Output of a DFT surrogate for known or invented materials (not simulated directly):

Compound, Space group, System, Method, Remark, Result
Ba19InSiTe9N9, Cc, temperature: 300, ML-r²SCAN, -, "average LTC at 300 K excluding isotope scattering, from r2SCAN Boltzmann transport calculations 0.62 W m-1 K-1"
Sr2HgCrO6, P-1, -, ML-r2SCAN and r2SCAN+rVV10, -, ε(0) 12.0
LaTaO4(100) covered by ScNi2(110), -, -, ML-r2SCAN+rVV10 with HSE06 band edges, this method failed a lab check, electron Schottky barrier 0.44 eV
Cs2CdGeTe4, Pm, at 300 K, ML-r2SCAN+rVV10, -, isotopically pure lattice thermal conductivity 0.33 W m-1 K-1
K3La3HfS8, R-3m, at 300 K, ML-r2SCAN+rVV10, -, isotopically pure lattice thermal conductivity 2.23 W m-1 K-1
H23C31N3O8, P3, -, ML-HSE06, -, predicted band-gap energy 2.84 eV
monolayer ZrSe3 on In(001), -, -, ML-r2SCAN+rVV10, -, work of adhesion W_adh for rigid separation 0.81 J/m^2
Pt4FB, C2/m, (10-1)-oriented surface, ML-r²SCAN, -, WF 5.72 eV
ordered Hf0.5Zr0.5Al, P4/mmm, (210)-oriented surface, ML-GGA-PBEsol, -, specific surface energy 1.98 J/m^2
Mg3Np2Zn2Hg3, P3m1, -, ML-r²SCAN, -, shear modulus 26.0 GPa
"CdMgTe (Cd fraction 0.625)/CdSeTe (Te fraction 0.8125) heterojunction, (110) orientation, at the in-plane lattice constant of CdTe", -, -, ML-HSE06 with spin–orbit coupling, this method failed a lab check, conduction-band edge of the second layer above that of the first layer -0.58 eV
CaSn2P2, R-3m, "neutral Ca vacancy, Ca-rich", ML-r²SCAN, -, defect formation energy 3.40 eV
C6H6ClVS2, P21/m, -, ML-r2SCAN+rVV10, without LO-TO splitting, top zone-centre optical mode 3081 cm^-1
Sr3CoTi2O9, P-3m1, -, ML-r2SCAN+U, -, effective mass of electrons 3.4 m0
Ag2Cr2SnSe6, P-31m, -, ML-r²SCAN, -, effective mass of electrons 0.46 m0
Li12Mg26In3Ag4Rh3, I-4, -, ML-r²SCAN, -, bulk elastic modulus 43.9 GPa